ML estimates

[ML-r2SCAN+U+rVV10] Fe9NiBi3W2O24 [P-4]: elastic modulus (E) = 145 GPa
[ML-r2SCAN] FeIr4ZnGa2 [P4/mmm]: elastic modulus (E) = 288 GPa
[ML-r2SCAN] Mn2ScSb [Fm-3m]: elastic modulus (E) = 85 GPa
[ML-r2SCAN] Hf3O3N2 [Cmc2_1]: elastic modulus (E) = 208 GPa
[ML-r2SCAN+U] Ti3CrIr2O [C2221]: elastic modulus (E) = 267 GPa
[ML-r2SCAN] Sc4AgIrGa2 [R-3m]: elastic modulus (E) = 105 GPa
[ML-r2SCAN] Ca7Sn6 [Pnma]: elastic modulus (E) = 59 GPa
[ML-r2SCAN] K4Ca4Si2S5 [R-3m]: elastic modulus (E) = 53 GPa